Estimates from a network trained on simulations

Within ML-DFT-r2SCAN, the (10-1) surface of Y6Bi5Se in C2/m is found to have a WF of 3.59 eV.

Within ML-r2SCAN+rVV10, Se4Tl3(10-1) in C2/m, #12 is found to have a WF of 4.89 eV.